These calculated values have been blurred a little, so none is exact

A single La atom replacing Zr paired with a single Ge atom replacing Zr at nearest-neighbour distance in monoclinic ZrO2 was studied in approximate HSE06, where its binding energy associated with Ge_Zr(0) + La_Zr(0) → Ge_Zr–La_Zr(0) equals 0.97 eV.
Within approximate HSE06, Y replacing a La atom paired with interstitial O in hexagonal La2O3 (space group P-3m1) is found to have a reaction energy gain for Y_La(0) + O_i(-2) → Y_La–O_i(-2) of 0.38 eV.